A fitted model's guesses for possibly hypothetical materials:

ML-RPBE run on Mn2AuSe6 [Pnnm], (110) surface finished: E_ad of H using RPBE = 0.20 eV
ML-r2SCAN+rVV10 run on Tl5PaO5 [No. 12] finished: ΔH_f = -1.69 eV per atom
ML-DFT-r2SCAN run on Sr4AsI5 [No. 10] (remark: without LO-TO splitting) finished: top zone-centre optical mode = 170 cm-1
ML-DFT-r2SCAN run on ZnSe(001) contacted by Hf5Si3 finished: γ_int = 0.18 J m⁻²
ML-DFT-r2SCAN run on SrAu6Sb2 [P42/m] finished: K_0 = 81 GPa
ML-DFT-r2SCAN run on Mo3Ag on amorphous ZrO2 (remark: a learned potential made the glass; this method failed a lab check) finished: Φ_m,eff = 3.98 eV
ML-DFT-r2SCAN run on In [I4/mmm], dilute Cr solute finished: solution energy relative to the elemental solute = 0.83 eV
ML-r2SCAN+rVV10 with HSE06 band edges run on monoclinic MoTe2(001) deposited on tetragonal Sr2ZnN2(001) (remark: this method failed a lab check) finished: E_c − E_F at the interface = 1.18 eV
ML-DFT-r2SCAN run on Co3Ge5Re4O6N10 (11-20) [No. 160] finished: ionisation energy = 5.16 eV
ML-DFT-r2SCAN run on BaCa5O6 [C2/m] finished: r2SCAN-BTE orientationally averaged lattice thermal conductivity at 300 K in the isotopically pure limit = 3.6 W/m·K
ML-r2SCAN+rVV10 run on Ag3Sn6As (0001) [No. 143] finished: workfunction = 4.40 eV
ML-DFT-r2SCAN run on Cu2SiS3 [No. 9] finished: ε_elec from r2SCAN = 7.88